Rough figures, taken from calculations and perturbed at random

bixbyite Y2O3, vacancy-mediated Cl_O (V_O partner) in charge state +1 / approximate HSE06 (remark: At the highest saddle the closed shell isn't the lowest electronic state; If the spin changes on the way, to 2 unpaired electrons, the barrier in r2SCAN could be as low as 2.29 eV) / migration enthalpy (in all three dimensions) 2.66 eV